formula; method; remark; hole barrier from the first layer into the second [eV]
K0.5Ag0.5NbO3/KNb0.5Sb0.5O3 on SrTiO3(001); an ML model of a dielectric-dependent hybrid with spin–orbit coupling; this method failed a lab check; 0.98
β-Ga1.25Al0.75O3/β-Al1.25In0.5Ga0.25O3 heterostructure, (−201) orientation, at the in-plane lattice constant of β-Al1.25In0.5Ga0.25O3; an ML model of a dielectric-dependent hybrid with spin–orbit coupling; this method failed a lab check; -0.14
β-Al0.25In0.25Ga1.5O3/β-AlGaO3 heterostructure, (−201) orientation, at the in-plane lattice constant of β-Al1.25In0.25Ga0.5O3; an ML model of a dielectric-dependent hybrid with spin–orbit coupling; this method failed a lab check; 0.35
KTa0.25Nb0.75O3/KTaO3 on Sr0.5Ca0.5SnO3(001); an ML model of a dielectric-dependent hybrid with spin–orbit coupling; this method failed a lab check; 0.16
β-Ga1.75Al0.25O3/β-Al0.75In0.5Ga0.75O3 heterostructure, (010) orientation, at the in-plane lattice constant of β-In0.25Ga1.75O3; an ML model of a dielectric-dependent hybrid with spin–orbit coupling; this method failed a lab check; 0.03
β-Ga1.5In0.5O3/β-AlGaO3 heterostructure, (−201) orientation, at the in-plane lattice constant of β-Al0.25Ga1.75O3; an ML model of a dielectric-dependent hybrid with spin–orbit coupling; this method failed a lab check; 0.51
β-Ga0.5Al1.5O3/β-Ga1.25Al0.75O3 heterostructure, (001) orientation, at the in-plane lattice constant of β-Ga2O3; an ML model of a dielectric-dependent hybrid with spin–orbit coupling; this method failed a lab check; -0.22
PbTi0.5Zr0.5O3/NaTaO3 heterostructure, (001) orientation, at the in-plane lattice constant of KTaO3; an ML model of a dielectric-dependent hybrid with spin–orbit coupling; this method failed a lab check; 1.04